Machine-learning estimates, not calculations

film of Cmcm Hf$_{3}$AlN(021) on P4$_{2}$/mnm MoO$_{2}$(100) | ML-predicted r²SCAN+rVV10 | interfacial work of separation 3.18 J m⁻²
film of P$\bar{3}$m1 CaZn$_{2}$As$_{2}$(0001) on Fm$\bar{3}$m HfO$_{2}$(110) | ML-predicted r²SCAN+rVV10 | interfacial work of separation 1.24 J m⁻²
film of Pm$\bar{3}$m ZrRu(110) on Pnma PdSi(111) | ML-predicted r²SCAN+rVV10 | interfacial work of separation 3.86 J m⁻²
film of I4/mmm Pa(110) on C2/m Ga$_{2}$O$_{3}$(100) | ML-predicted r²SCAN+rVV10 (remark: this method failed a lab check: work of separation) | interfacial work of separation 2.59 J m⁻²
Pm-3m VIr3(111) on P63/mmc Nb2GaC(0001) | ML-predicted r²SCAN+rVV10 | interfacial work of separation 5.86 J m⁻²
film of Fm$\bar{3}$m MgO(100) on P$\bar{6}$2m CaP(10$\bar{1}$0) | ML-predicted r²SCAN+rVV10 | interfacial work of separation 0.84 J m⁻²
I-4 Cu2ZnSnS4(100) on Cmc21 Ca3Ti2O7(100) | ML-predicted r²SCAN+rVV10 | interfacial work of separation 0.32 J m⁻²
Pbam Ru5Si3(100) on Pmmn Cu3Al(001) | ML-predicted r²SCAN+rVV10 | interfacial work of separation 3.81 J m⁻²
film of Fd$\bar{3}$m LiZn(100) on Fm$\bar{3}$m Xe(100) | ML-predicted r²SCAN+rVV10 (remark: this method failed a lab check: work of separation) | interfacial work of separation 0.17 J m⁻²
P63/mmc InSe(0001) on Pbam Pb3O4(110) | ML-predicted r²SCAN+rVV10 | interfacial work of separation 0.26 J m⁻²
film of Fm$\bar{3}$m PaN(111) on Pmn2$_{1}$ WTe$_{2}$(001) | ML-predicted r²SCAN+rVV10 | interfacial work of separation 1.98 J m⁻²
film of P2$_{1}$/c Sr$_{2}$B$_{2}$O$_{5}$(001) on Immm LiC(101) | ML-predicted r²SCAN+rVV10 | interfacial work of separation 0.89 J m⁻²
film of P2$_{1}$3 PtAl(110) on P$\bar{3}$m1 ZrSe$_{2}$(0001) | ML-predicted r²SCAN+rVV10 (remark: this method failed a lab check: work of separation) | interfacial work of separation 0.87 J m⁻²
Mo(110)/YAlO$_{3}$(100) (orthorhombic perovskite structure) stack | ML-predicted r²SCAN+rVV10 (remark: this method failed a lab check: a work of adhesion's change between two substrates) | interfacial work of separation 1.86 J m⁻²
Im-3m Li(110) on Cmcm BaPdS2(010) | ML-predicted r²SCAN+rVV10 (remark: this method failed a lab check: work of separation) | interfacial work of separation 1.45 J m⁻²
film of P$\bar{3}$m1 NiTe$_{2}$(0001) on Fm$\bar{3}$m ScSe(100) | ML-predicted r²SCAN+rVV10 | interfacial work of separation 0.98 J m⁻²
film of P4/mbm YB$_{4}$(100) on F$\bar{4}$3m BN(110) | ML-predicted r²SCAN+rVV10 (remark: this method failed a lab check: work of separation) | interfacial work of separation 1.69 J m⁻²
film of P2$_{1}$3 RhSi(100) on P2$_{1}$3 RuSi(100) | ML-predicted r²SCAN+rVV10 (remark: this method failed a lab check: work of separation) | interfacial work of separation 3.66 J m⁻²
Ce(001)/SiO$_{2}$(100) (rutile structure) stack | ML-predicted r²SCAN+rVV10 (remark: this method failed a lab check: a work of adhesion's change between two substrates) | interfacial work of separation 1.13 J m⁻²
film of Pm$\bar{3}$m CuAu$_{3}$(100) on I$\bar{4}$2d ZnGeAs$_{2}$(100) | ML-predicted r²SCAN+rVV10 (remark: this method failed a lab check: work of separation) | interfacial work of separation 1.84 J m⁻²
Rh(111)/Ti-terminated Ti$_{5}$Si$_{3}$(10$\bar{1}$1) (Mn5Si3 structure) stack | ML-predicted r²SCAN+rVV10 (remark: this method has passed no lab check, and failed one on pairs that react) | interfacial work of separation 5.24 J m⁻²
film of Im$\bar{3}$m V(100) on Fm$\bar{3}$m BaS(100) | ML-predicted r²SCAN+rVV10 (remark: this method failed a lab check: work of separation) | interfacial work of separation 1.08 J m⁻²
film of P$\bar{3}$m1 Ti$_{2}$O(10$\bar{1}$0) on P6$_{3}$/mmc RhTe(10$\bar{1}$0) | ML-predicted r²SCAN+rVV10 | interfacial work of separation 3.58 J m⁻²
P63/mmc Sr(10-11) on P63/mmc Os(0001) | ML-predicted r²SCAN+rVV10 | interfacial work of separation 2.44 J m⁻²